{"compound": "lanthanum calcium germanide (La4CaGe)", "space_group": "No. 11", "method": "ML-r2SCAN", "estimated band gap [eV]": 0.0}
{"compound": "MgZnGeO4", "space_group": "Imma", "method": "ML-r2SCAN", "electronic permittivity by r2SCAN": 3.6}
{"compound": "neodymium molybdenum silicide (NdMo2Si)", "space_group": "No. 225", "method": "ML-r2SCAN", "phonon-limited resistivity at 300 K [μΩ cm]": 86}
{"compound": "niobium boride (NbB2)", "space_group": "No. 166", "system": "(10-14) facet", "method": "ML-r2SCAN", "work function [eV]": 4.3}
{"compound": "silver rubidium iodide (Ag3RbI4)", "space_group": "No. 53", "method": "ML-r²SCAN+rVV10", "formation energy [eV/atom]": -0.6}
{"compound": "SrCu5Si3", "space_group": "P31m", "system": "(10-10) surface", "method": "ML-r2SCAN", "surface energy [J/m2]": 1.1}
{"compound": "Cs2VZnPO7", "space_group": "No. 14", "method": "ML-r2SCAN", "hole mass [m_e]": 16}
{"compound": "LaIr5 contact to β-Ga2O3(001)", "method": "ML-r2SCAN", "interface energy [J/m²]": -0.3}